Surrogate-model predictions

m-hafnia, Nb–As defect pair (NbHf–AsO) by surrogate HSE06 hybrid DFT (remark: shallow levels aren't counted) -> (-2/-1) double acceptor level above the valence band 4.73 eV